| compound | symmetry | theory | average volume per atom [Å³/atom] |
|---|---|---|---|
| P<sub>4</sub>O<sub>6</sub> (tetraphosphorus hexaoxide) | Fd-3m, #227 | ML-r2SCAN+rVV10 | 18 |